Pb0.5Ca0.5SnO3/Ba0.5Ca0.5Hf0.75Ge0.25O3, coherently strained to (001)-oriented CaZrO3; an ML model of a dielectric-dependent hybrid + SOC (remark: this method failed a lab check); conduction band step from Ca0.5Pb0.5SnO3 to Ba0.5Ca0.5Hf0.75Ge0.25O3 1.81 eV
KNbO3/KSbO3, coherently strained to (001)-oriented SrTiO3; an ML model of a dielectric-dependent hybrid + SOC (remark: this method failed a lab check); conduction band step from KNbO3 to KSbO3 -1.83 eV
β-Ga1.75In0.25O3/β-Al1.25In0.25Ga0.5O3, coherently strained to (001)-oriented β-Al0.75In0.25GaO3; an ML model of a dielectric-dependent hybrid + SOC (remark: this method failed a lab check); conduction band step from β-In0.25Ga1.75O3 to β-Al1.25In0.25Ga0.5O3 0.81 eV
LaLu0.5Al0.5O3/CaTi0.25Zr0.75O3, coherently strained to (001)-oriented PbTiO3; an ML model of a dielectric-dependent hybrid + SOC (remark: this method failed a lab check); conduction band step from LaAl0.5Lu0.5O3 to CaZr0.75Ti0.25O3 -2.19 eV
KSb0.5Ta0.5O3/BiSc0.75Al0.25O3, coherently strained to (001)-oriented Sr0.5Pb0.5SnO3; an ML model of a dielectric-dependent hybrid + SOC (remark: this method failed a lab check); conduction band step from KTa0.5Sb0.5O3 to BiAl0.25Sc0.75O3 -0.31 eV
Sr0.5Ca0.5SnO3/Ba0.5Pb0.5TiO3 on PrScO3(001); an ML model of a dielectric-dependent hybrid + SOC (remark: this method failed a lab check); conduction band step from Sr0.5Ca0.5SnO3 to Ba0.5Pb0.5TiO3 -0.42 eV
LaIn0.5Al0.5O3/Pb0.5Sr0.5TiO3, coherently strained to (001)-oriented SrTiO3; an ML model of a dielectric-dependent hybrid + SOC (remark: this method failed a lab check); conduction band step from LaAl0.5In0.5O3 to Sr0.5Pb0.5TiO3 -2.76 eV
Sr0.5Pb0.5Sn0.75Ti0.25O3/SrSn0.75Zr0.25O3, coherently strained to (001)-oriented Ba0.5Ca0.5HfO3; an ML model of a dielectric-dependent hybrid + SOC (remark: this method failed a lab check); conduction band step from Sr0.5Pb0.5Sn0.75Ti0.25O3 to SrZr0.25Sn0.75O3 0.29 eV
BiSc0.5Al0.5O3/Ca0.5Sr0.5HfO3, coherently strained to (001)-oriented Sr0.5Pb0.5HfO3; an ML model of a dielectric-dependent hybrid + SOC (remark: this method failed a lab check); conduction band step from BiAl0.5Sc0.5O3 to Sr0.5Ca0.5HfO3 2.18 eV
β-In0.5Al0.5GaO3/β-AlGa0.75In0.25O3, coherently strained to (010)-oriented β-Al0.5In0.25Ga1.25O3; an ML model of a dielectric-dependent hybrid + SOC (remark: this method failed a lab check); conduction band step from β-Al0.5In0.5GaO3 to β-AlIn0.25Ga0.75O3 0.71 eV
KTaO3/SrHfO3, coherently strained to (001)-oriented LaScO3; an ML model of a dielectric-dependent hybrid + SOC (remark: this method failed a lab check); conduction band step from KTaO3 to SrHfO3 2.36 eV
BaSnO3/LaSc0.5In0.5O3 on SrHfO3(001); an ML model of a dielectric-dependent hybrid + SOC (remark: this method failed a lab check); conduction band step from BaSnO3 to LaSc0.5In0.5O3 3.70 eV